| Crystal | Space group | Case | Method | Remark | Result |
|---|---|---|---|---|---|
| MnMo2HfGe8 | Cc | - | ML-r2SCAN | - | shear modulus 94 GPa |
| Pb8SrCs7 | Pa-3 | temperature: 300 | ML-r2SCAN+rVV10 | - | isotopically pure average lattice thermal conductivity at room temperature (r2SCAN, BTE) 0.240 W m⁻¹ K⁻¹ |
| interface of HgCdTe (Hg content 25%) with MgTe on a (001) MgTe substrate | - | - | ML-HSE06 with spin–orbit coupling | this method failed a lab check | valence band lineup (Hg0.25Cd0.75Te measured from MgTe) 0.87 eV |
| NiSr3O4 | R-3c | temperature: 300 K | ML-r2SCAN+U | - | κ_L (isotopically pure) 4.7 W m⁻¹ K⁻¹ |
| (113) C18H20N6O6 surface | P-1 | from the bulk band edges | ML-HSE06 | - | ionization energy 6.28 eV |
| GaSe monolayer supported on Hf(0001) | - | - | ML-r2SCAN+rVV10 with HSE06 band edges | this method failed a lab check | n-type Schottky barrier height 1.60 eV |
| Sr6Br7Cl5 | P42/mbc | - | ML-r2SCAN+rVV10 | - | average electron effective mass 0.51 m0 |
| BaHo2O4 | Pnma | (001) surface | ML-BEEF-vdW, on RPBE's structures | - | ΔE_ads of H* (DFT, BEEF-vdW) 0.66 eV |
| ZrSe2 monolayer supported on 1T-TaSe2 | - | - | ML-r2SCAN+rVV10 | - | unrelaxed W_sep 0.27 J m-2 |
| (100) ZrAgSbSe4 surface | P4122 | - | ML-r2SCAN | - | ionization energy 5.37 eV |
| In0.6875Al0.3125As/In0.875Al0.125As on GaAs(001) | - | - | ML-HSE06 with spin–orbit coupling | this method failed a lab check | conduction band lineup (In0.875Al0.125As measured from In0.6875Al0.3125As) -0.27 eV |
| interface between Si0.6P0.4O1.54N0.17 and GaSb | - | - | ML-r2SCAN with hybrid band edges | a learned potential made the glass; this method failed a lab check | conduction band lineup (Si0.6P0.4O1.54N0.17 measured from GaSb) 3.96 eV |